Compound & Theory & Remark & Estimated E_g (Tauc) [eV] \\
\hline
melt-quenched amorphous 43.2Y2O3–40TiO2–16.8Al2O3 (mol%) & ML-r2SCAN with HSE06's shift & a learned potential made the glass; this method failed a lab check & 4.6 \\
amorphous Hf54Ge31Nb15 oxide & ML-r2SCAN with HSE06's shift & a learned potential made the glass; this method failed a lab check & 4.6 \\
a-Ga35Sn65 & ML-r2SCAN with HSE06's shift & a learned potential made the glass; this method failed a lab check & 0.5 \\
melt-quenched amorphous 67Ta2O5–22Al2O3–11Nb2O5 (mol%) & ML-r2SCAN with HSE06's shift & a learned potential made the glass; this method failed a lab check & 4.6 \\
amorphous Nb58Y30Ti12 oxide & ML-r2SCAN with HSE06's shift & a learned potential made the glass; this method failed a lab check & 4.3 \\
melt-quenched amorphous Si0.67Al0.19B0.14O0.917N0.612 & ML-r2SCAN with HSE06's shift & a learned potential made the glass; this method failed a lab check & 5.4 \\
melt-quenched amorphous 53Lu2O3–47P2O5 (mol%) & ML-r2SCAN with HSE06's shift & a learned potential made the glass; this method failed a lab check & 6.6 \\
melt-quenched amorphous Sb22Si10Te64Se4 & ML-r2SCAN with HSE06's shift & a learned potential made the glass; this method failed a lab check & 0.8 \\
melt-quenched amorphous 90.1ZrO2–9.9Ta2O5 (mol%) & ML-r2SCAN with HSE06's shift & a learned potential made the glass; this method failed a lab check & 4.9 \\
a-Hf10Nb90 & ML-r2SCAN with HSE06's shift & a learned potential made the glass; this method failed a lab check & 2.8 \\
amorphous W65Ni13Zr13Ta9 oxynitride with 45% N & ML-r2SCAN with HSE06's shift & a learned potential made the glass; this method failed a lab check & 3.0 \\
melt-quenched amorphous 70ZrO2–30ZnO (mol%) & ML-r2SCAN with HSE06's shift & a learned potential made the glass; this method failed a lab check & 5.0 \\
amorphous Te18Ge27Se55 & ML-r2SCAN with HSE06's shift & a learned potential made the glass; this method failed a lab check & 1.2 \\
amorphous Sr54Te46 oxide & ML-r2SCAN with HSE06's shift & a learned potential made the glass; this method failed a lab check & 3.8 \\
melt-quenched amorphous Si0.88B0.12O0.776N0.776 & ML-r2SCAN with HSE06's shift & a learned potential made the glass; this method failed a lab check & 5.0 \\
amorphous P57Nb26Co17 oxide & ML-r2SCAN with HSE06's shift & a learned potential made the glass; this method failed a lab check & 4.2 \\
melt-quenched amorphous Ge25As20Te55 & ML-r2SCAN with HSE06's shift & a learned potential made the glass; this method failed a lab check & 0.6 \\
melt-quenched amorphous Al0.6Si0.26B0.14O0.652N0.652 & ML-r2SCAN with HSE06's shift & a learned potential made the glass; this method failed a lab check & 4.8 \\
melt-quenched amorphous 88.9TiO2–11.1La2O3 (mol%) & ML-r2SCAN with HSE06's shift & a learned potential made the glass; this method failed a lab check & 4.2 \\
melt-quenched amorphous Ge45As26Te29 & ML-r2SCAN with HSE06's shift & a learned potential made the glass; this method failed a lab check & 0.4 \\
melt-quenched amorphous 75.4Al2O3–24.6TeO2 (mol%) & ML-r2SCAN with HSE06's shift & a learned potential made the glass; this method failed a lab check & 4.5 \\
melt-quenched amorphous Ge47In36Te12Se5 & ML-r2SCAN with HSE06's shift & a learned potential made the glass; this method failed a lab check & 0.3 \\
melt-quenched amorphous 69SiO2–15.2B2O3–14BaO–1.8K2O (mol%) & ML-r2SCAN with HSE06's shift & a learned potential made the glass; this method failed a lab check & 6.8 \\
amorphous Hf59La24Sc13Al4 oxide & ML-r2SCAN with HSE06's shift & a learned potential made the glass; this method failed a lab check & 5.5 \\